Estimates, from a fitted model

For each compound: ML-estimated band gap [eV]; ML-estimated shear modulus μ [GPa]
Ge0.94Sn0.06S, 1.54 20.7
Mg2SnSiP4, 2.03 31.5
La3As4Cl3O13, 5.44 34.4
Li0.1Tl0.9AsS2, 2.09 10.1
Ga0.625Cu0.3599Ag0.2501Ge0.385S2, 2.48 26.6
CaLa2Sn3O10, 4.27 80
K8GeSe6, 2.27 8.4
MgAg2SnSe4, 1.53 13.2
MgCaEuSb2, 0.72 28.1
ZnBr1.75Cl0.25, 5.10 8.0
In4Ag6Se9, 0.87 16.4
Cd0.075Cl6Hg7.425Sb4, 1.62 10.1
SrCaZnN2, 1.89 44.6
CaGeAs2, 1.12 19.8
Cs2Al3AgS6, 3.60 12.0
BaY1.7Gd0.3ZnO5, 4.70 67
CdAg2(TaS3)2, 1.20 26.2
ErBiW1.8Mo0.2O9, 3.12 45.2
Ba0.62Sr0.38O, 4.55 42.6
Rb2Ga6Si3Se14, 2.69 16.6
La0.96Cu0.1Fe0.9O3, 1.98 73
Sr2FeOsO6, 1.14 66
orthorhombic CsSmZnS3 (#63), 3.23 18.6
Ca3Nb3ClO8, 1.47 59